Al0.5Ga0.5As/Al0.625Ga0.375As0.75Sb0.25 heterostructure grown on InAs(001) by ML-HSE06 + SOC (remark: this method failed a lab check) → valence band lineup (first layer measured from the second layer) -0.1 eV
Al0.125Ga0.875Sb/In0.3125Al0.4375Ga0.25Sb heterostructure grown on In0.625Al0.375As(001) by ML-HSE06 + SOC (remark: this method failed a lab check) → valence band lineup (first layer measured from the second layer) 0.0 eV
In0.3125Al0.6875Sb/AlAs0.375Sb0.625 on GaSb(001) by ML-HSE06 + SOC (remark: this method failed a lab check) → valence band lineup (first layer measured from the second layer) 0.4 eV
Al0.0625Ga0.9375As0.5625Sb0.4375/In0.6875Al0.1875Ga0.125As0.8125Sb0.1875 heterostructure grown on InP(001) by ML-HSE06 + SOC (remark: this method failed a lab check) → valence band lineup (first layer measured from the second layer) 0.1 eV
Si0.21875Ge0.78125/Si0.1875Ge0.8125 heterostructure grown on GaAs(110) by ML-HSE06 + SOC (remark: this method failed a lab check) → valence band lineup (first layer measured from the second layer) 0.0 eV
Al0.0625Ga0.9375As0.8125Sb0.1875/In0.0625Al0.9375As heterostructure grown on InP(001) by ML-HSE06 + SOC (remark: this method failed a lab check) → valence band lineup (first layer measured from the second layer) 0.6 eV
In0.6875Ga0.3125As/In0.25Al0.6875Ga0.0625As on InAs(001) by ML-HSE06 + SOC (remark: this method failed a lab check) → valence band lineup (first layer measured from the second layer) 0.2 eV
Al0.6875Ga0.3125As/Hg0.125Mg0.875S0.375Se0.625 on InP(110) by ML-HSE06 + SOC (remark: this method failed a lab check) → valence band lineup (first layer measured from the second layer) 1.5 eV